# A fitted model's guesses (not calculations)

When phosphorus incorporated on the silicon sublattice in ZnSiAg2Se3S (space group I-4) is calculated with ML-r2SCAN with HSE06 band edges (remark: further charges may be stable), the charge-state transition level (+1/0) referenced to the VBM is 1.55 eV.

We ran ML-HSE06 on germanium incorporated on the zinc sublattice in LaZnAsO (space group P4/nmm) (remark: further charges may be stable) and found that its charge-state transition level (+1/0) referenced to the VBM is 0.67 eV.

We ran ML-HSE06 on N on As's site in Mg2AsN3 (space group Cmc21) (remark: further charges may be stable) and found that its charge-state transition level (+1/0) referenced to the VBM is 1.18 eV.

When molybdenum incorporated on the arsenic sublattice in Zn3(AsO4)2 (space group P21/c) is calculated with ML-HSE06 (remark: further charges may be stable), the charge-state transition level (+1/0) referenced to the VBM is 3.68 eV.

When fluorine incorporated on the selenium sublattice in AgCd2GaSe4 (space group I-42m) is calculated with ML-HSE06 (remark: further charges may be stable), the charge-state transition level (+1/0) referenced to the VBM is 1.44 eV.

When a boron vacancy defect in Ag2(BF4)F2 (space group Pm) is calculated with ML-DD-RSH-CAM (remark: further charges may be stable), the charge-state transition level (+1/0) referenced to the VBM is 1.16 eV.

When molybdenum incorporated on the vanadium sublattice in ScVO4 (space group I41/amd) is calculated with ML-DD-RSH-CAM (remark: further charges may be stable), the charge-state transition level (+1/0) referenced to the VBM is 4.33 eV.

We ran ML-r2SCAN+rVV10 with HSE06 band edges on a tin vacancy defect in SnTeS (space group P3m1) (remark: further charges may be stable) and found that its charge-state transition level (+1/0) referenced to the VBM is 0.39 eV.

When fluorine incorporated on the oxygen sublattice in β-RbNdMo2O8 is calculated with ML-HSE06 (remark: further charges may be stable; 4f levels left out), the charge-state transition level (+1/0) referenced to the VBM is 3.94 eV.

We ran ML-r2SCAN with HSE06 band edges on interstitial oxygen in BaCO3 (space group Pnma) (remark: further charges may be stable) and found that its charge-state transition level (+1/0) referenced to the VBM is 0.57 eV.

We ran ML-r2SCAN with HSE06 band edges on copper incorporated on the scandium sublattice in BaGdScTe4 (space group P212121) (remark: further charges may be stable) and found that its charge-state transition level (+1/0) referenced to the VBM is 0.01 eV.

When La on Ca's site in Ca2V2O7 (space group C2/m) is calculated with ML-r2SCAN with HSE06 band edges (remark: further charges may be stable), the charge-state transition level (+1/0) referenced to the VBM is 3.76 eV.